1. La2C (Cmce): ML-HSE estimated bandgap 0.0 eV
2. Im-3m Cr(100) on P21/m V2O5(001): ML-r²SCAN+rVV10 with HSE06 band edges (remark: this method failed a lab check) n-type Schottky barrier 0.3 eV
3. glassy (BaO)0.592(Bi2O3)0.225(La2O3)0.183: ML-r²SCAN (remark: a learned potential made the glass) zero-frequency dielectric constant 17
4. BeLiRbCl4 (P2_1/m): ML-r²SCAN formation energy -2.0 eV per atom
5. glassy Ge0.6Ti0.28Y0.12O1.509N0.287: an ML model of a learned potential ρ_mass 4.1 g cm⁻³
6. AlGaGe5O13 (P1): ML-HSE estimated bandgap 4.8 eV
7. chlorine in hexagonal close-packed cobalt at 850 K: ML-r²SCAN free energy change per solute atom on segregation from the bulk to grain boundaries -1.1 eV
8. HfScZr2S2 (I-42d): ML-HSE estimated bandgap 0.0 eV
9. monolayer PtSe2 on Tl(0001): ML-r²SCAN+rVV10 rigid work of separation 0.6 J m-2
10. a-Co63Zr21B16: ML-r²SCAN (remark: a learned potential made the glass; the modulus is about 15% above a fully relaxed glass's) Young's modulus (Y) 148 GPa
11. Rh2MgY2(1 1 0) slab (C2/c): ML-r²SCAN surface energy γ 1.3 J m-2
12. C12H12Cl4Cu2F6(1 1 -1) slab (C2/c), from the bulk band edges: ML-HSE IP 7.0 eV
13. Ga2Ge(0 1 0) slab (Cmce): ML-RPBE adsorption energy of atomic carbon at the GGA-RPBE level 3.7 eV
14. MnLiCsS2 (I-4m2), pair of Mn_Li and Li_Mn antisite defects, charge: 0: ML-r²SCAN+rVV10 site-exchange energy for two neighboring atoms 0.7 eV
15. RuZn3 on AlN(0001): ML-r²SCAN γ_int 1.8 J m-2
16. glassy (SiO2)0.536(SrO)0.346(Ta2O5)0.117: ML-HSE (remark: a learned potential made the glass) estimated E_g (with band tails) 5.2 eV